Rough figures, taken from calculations and perturbed at random.

The barrier to long-range migration in three dimensions for Zn migration by the interstitial mechanism in LaAlO3 (R-3c, rhombohedral, charge +2), according to approximate DFT (r2SCAN), is 0.81 eV.
Modelling N in place of P at the interface of In0.5Al0.5P on In0.5Ga0.5P(001) (1.55×10¹⁴ per cm²) with approximate hybrid DFT (HSE06), one finds that the segregation energy E_seg from the In0.5Ga0.5P interior is -0.7 eV.
[approximate hybrid DFT (HSE06)] The migration energy (Em) parallel to [0 0 1] for interstitial F (F_i) diffusion in GaN (charge state -1) is 2.03 eV.
Method: approximate DFT (r2SCAN); property: segregation energy relative to bulk germanium; structure: P_Ge at the GaAs/Ge(001) heterointerface (impurity sheet density 1.55×10¹⁴ cm⁻²); value: -0.2 eV.
Question: For Se for Ge in plane 1 (site 3, with 2 Ti and 3 Ge as neighbours) at a contact of amorphous Ti0.50Ge0.50 on Ge, sample 1, what is the energy change on segregation from the bulk in approximate r2SCAN (VASP, relaxed)? Answer: -1.4 eV.
As for a film of MgB7 (010) on cubic GeTe (110), the VBM of MgB7 relative to GeTe with approximate r2SCAN+rVV10 with HSE06 band edges comes out at -0.92 eV.
Question: For interstitial Sn (Sn_i) diffusion in cubic ZnS (F-43m, zinc-blende, charge state +2) (remark: In r2SCAN a form with the displaced host atom further from the guest, or the host further rearranged, lies up to 0.2 eV below the lowest compact form), what is the barrier to long-range migration in three dimensions in approximate DFT (r2SCAN)? Answer: about 0.53 eV.
Approximate DFT (r2SCAN) puts the segregation energy relative to bulk germanium for C_Ge at the GaAs/Ge(001) heterointerface (impurity sheet density 0.78×10¹⁴ cm⁻²) at about -0.38 eV.
